trigonal Sc$_{3}$Si$_{4}$Sb$_{2}$S$_{6}$ in P$\bar{3}$m1 / ML-PBEsol, from the Fermi surface / mean free-carrier plasma frequency ω$_{pl}$ 1.8 eV